Estimates for ideal, clean interfaces

At the surrogate r²SCAN+rVV10 level, Ti (0001) on Ti-terminated Ti2SnC (0001) (remark: this method has passed no lab check, and failed one on pairs that react) shows a separation work of 4.39 J/m².
According to surrogate r²SCAN+rVV10, Fe (110) on Li2CO3 (001) (remark: this method failed a lab check: a work of adhesion's change between two substrates) has a separation work of 0.56 J/m².
According to surrogate r²SCAN+rVV10, Co2MnSn (100) [Fm-3m] grown on C (111) [Fd-3m] (remark: this method failed a lab check: work of separation) has an ideal work of separation (W_sep) of 5.09 J/m².
At the surrogate r²SCAN+rVV10 level, P63/mmc Ti2AlC(0001) on P4/mmm MnPd(110) shows an ideal work of separation (W_sep) of 4 J/m².
According to surrogate r²SCAN+rVV10, BaO2 (001) [I4/mmm] grown on CuGaSe2 (110) [I-42d] has an ideal work of separation (W_sep) of 0.51 J/m².
According to surrogate r²SCAN+rVV10, FeNi3 (111) [Pm-3m] grown on ZrS (001) [P4/nmm] has an ideal work of separation (W_sep) of 1.91 J/m².
At the surrogate r²SCAN+rVV10 level, ZrC (100) [Fm-3m] grown on Rb2PtC2 (10-10) [P-3m1] (remark: this method failed a lab check: work of separation) shows an ideal work of separation (W_sep) of 0.33 J/m².
According to surrogate r²SCAN+rVV10, P-6m2 NbN(10-10) on F-43m Li2AgSb(100) (remark: this method failed a lab check: work of separation) has an ideal work of separation (W_sep) of 1.53 J/m².
According to surrogate r²SCAN+rVV10, P-6m2 TaN(10-10) on I4/mmm Ba2PbO4(001) (remark: this method failed a lab check: work of separation) has an ideal work of separation (W_sep) of 1.22 J/m².
According to surrogate r²SCAN+rVV10, LaRh2 (111) [Fd-3m] grown on Ar (111) [Fm-3m] (remark: this method failed a lab check: work of separation) has an ideal work of separation (W_sep) of 0.12 J/m².
At the surrogate r²SCAN+rVV10 level, AgMg(110) on Li3PO4(110) (lithiophosphate structure) (remark: this method failed a lab check: a work of adhesion's change between two substrates) shows a separation work of 0.57 J/m².
According to surrogate r²SCAN+rVV10, CuZn (110) on Li2O (111) (remark: this method failed a lab check: a work of adhesion's change between two substrates) has a separation work of 0.7 J/m².
At the surrogate r²SCAN+rVV10 level, La (111) on Sc2Si2O7 (110) (remark: this method failed a lab check: a work of adhesion's change between two substrates) shows a separation work of 1.25 J/m².
According to surrogate r²SCAN+rVV10, R-3m RbNdSe2(0001) on F-43m GaSb(111)A has an ideal work of separation (W_sep) of 0.33 J/m².
According to surrogate r²SCAN+rVV10, Pm-3n W(110) on P-62m TaN(10-10) has an ideal work of separation (W_sep) of 4.91 J/m².
At the surrogate r²SCAN+rVV10 level, PrCd (111) [Pm-3m] grown on ScCl3 (0001) [R-3] (remark: this method failed a lab check: work of separation) shows an ideal work of separation (W_sep) of 0.47 J/m².
At the surrogate r²SCAN+rVV10 level, Fd-3m ZnGa2O4(110) on Fddd Sc2Te3(001) shows an ideal work of separation (W_sep) of 1.19 J/m².
At the surrogate r²SCAN+rVV10 level, Ir (111) [Fm-3m] grown on SiC2N4 (100) [Pn-3m] (remark: this method failed a lab check: work of separation) shows an ideal work of separation (W_sep) of 1.11 J/m².
According to surrogate r²SCAN+rVV10, P63/mmc Zr(0001) on P212121 KAs(010) (remark: this method failed a lab check: work of separation) has an ideal work of separation (W_sep) of 1.01 J/m².
At the surrogate r²SCAN+rVV10 level, Sc (0001) on V-terminated V3Si (001) (remark: this method has passed no lab check, and failed one on pairs that react) shows a separation work of 3.48 J/m².
At the surrogate r²SCAN+rVV10 level, Nb3Sn (100) [Pm-3n] grown on SrBi2Ta2O9 (100) [Cmc21] (remark: this method failed a lab check: work of separation) shows an ideal work of separation (W_sep) of 3.25 J/m².
According to surrogate r²SCAN+rVV10, Ta5B6 (010) [Cmmm] grown on Ni3Si (110) [Pm-3m] has an ideal work of separation (W_sep) of 5.75 J/m².
According to surrogate r²SCAN+rVV10, I4/mmm NbGa3(001) on Pnma YCuS2(100) (remark: this method failed a lab check: work of separation) has an ideal work of separation (W_sep) of 1.15 J/m².
According to surrogate r²SCAN+rVV10, Ga (010) on Ta-terminated tungsten carbide-type TaN (10−12) (remark: this method has passed no lab check, and failed one on pairs that react) has a separation work of 3.39 J/m².